Values estimated by a neural network for real and hypothetical materials.

## ordered CuBSe0.5S1.5 [C2], Se vacancy
ML-HSE results
remark: further charges may be stable
transition level above valence band (0/-1): 1.32 eV